Estimates, from a fitted model

For each compound: ML-estimated mean atomic volume [Å³ per atom]; ML-estimated formation enthalpy [eV per atom]; ML-estimated bulk modulus [GPa]; ML-estimated thermal conductivity κ [W/(cm K)]; ML-estimated Hill shear modulus [GPa]
Sc2Ba3As4O16 = 14.8 -2.6 72 0.0195 37.8
Sn7Fe8La21N12 = 22 -1.1 80 0.0152 35.8
C6CuFeH2N6 = 14.2 0.22 37 0.0323 13.9
Mo2Sc3Y3Sr6O21 = 13.4 -3.4 140 0.0237 71
AgH5C3SeIGa = 16.1 -0.06 13 0.0106 6.1
VCuTe2O7 = 13.4 -1.5 51 0.0162 32.9
K5Zn4H4Pb5Se17N = 27 -0.58 22 0.0056 10.3
AlCrF6 = 11.5 -3.4 41 0.053 55